rhombohedral CaSiO<sub>3</sub> (space group R-3), (11-20) surface
functional: ML-r2SCAN
surface energy σ: 0.84 J m⁻²

monoclinic CaBi<sub>2</sub>O<sub>4</sub> (space group C2/c), N-on-O substitution
functional: ML-r²SCAN with HSE06 band edges
remark: further charges may be stable
charge-state transition level (0/1-) referenced to the VBM: 1.62 eV

rhombohedral AlGa<sub>3</sub>Cu<sub>2</sub>S<sub>6</sub> (space group R-3m)
functional: ML-optB86b-vdW
predicted bandgap: 0.30 eV

ZnP2 (space group P43212), Zn vacancy
functional: ML-HSE06
remark: further charges may be stable
charge-state transition level (0/1-) referenced to the VBM: 0.56 eV

monoclinic KW<sub>2</sub>O<sub>2</sub>Cl<sub>7</sub> (space group C2/c)
functional: ML-r²SCAN+U+rVV10
G-modulus: 8.4 GPa

monoclinic C<sub>6</sub>H<sub>8</sub>I<sub>4</sub>N<sub>4</sub>Pb (space group C2/c)
functional: ML-r²SCAN+rVV10
ΔH<sub>f</sub>: -0.19 eV per atom

CaZr2TeO8 (space group Cmmm), Li on Ca's site, in the growth that favours it most
functional: ML-r²SCAN with HSE06 band edges
remark: further charges may be stable
E<sub>form</sub> (E<sub>F</sub> at midgap): 0.54 eV

amorphous SiO<sub>2</sub>/HfO<sub>2</sub> stack with an oxide layer whose cations are 75% gadolinium and 25% gallium
functional: ML-r2SCAN
remark: a learned potential made the glass; this method failed a lab check; the HfO2 is largely crystalline
threshold voltage shift: -0.345 V

triclinic Ag<sub>4</sub>Pd<sub>3</sub>Sn<sub>2</sub>Se<sub>9</sub> (space group P1)
functional: ML-r2SCAN
high-frequency dielectric constant: 13.9

orthorhombic Y<sub>2</sub>Zr<sub>2</sub>GeSi<sub>2</sub>Se (space group Cmcm)
functional: ML-r2SCAN
G-modulus: 69 GPa

orthorhombic MoON (space group Pmmn), (101) surface
functional: ML-r2SCAN
E<sub>vac</sub> − E<sub>F</sub>: 5.11 eV

Sb<sub>3</sub>W/HfO<sub>2</sub> interface
functional: ML-r2SCAN
remark: a learned potential made the glass; this method failed a lab check
effective work function (EWF): 4.66 eV

non-crystalline (TiO<sub>2</sub>)<sub>0.494</sub>(HfO<sub>2</sub>)<sub>0.382</sub>(Nb<sub>2</sub>O<sub>5</sub>)<sub>0.124</sub>
functional: ML-r²SCAN with HSE06's shift
remark: a learned potential made the glass; this method failed a lab check
predicted optical band gap (Tauc): 4.16 eV

tetragonal CoRh<sub>5</sub>Ga<sub>4</sub> (space group P4/mmm)
functional: ML-r2SCAN
G-modulus: 88 GPa

InSb/Al0.8125Ga0.1875As0.125Sb0.875 on InAs(001)
functional: ML-HSE06 + spin-orbit coupling
remark: this method failed a lab check
valence band discontinuity ΔE<sub>v</sub> (positive if higher in InSb): 0.73 eV

Bi (space group R-3m), dilute Ti solute
functional: ML-r²SCAN+rVV10
heat of solution ΔH<sub>sol</sub> from the pure element: 1.36 eV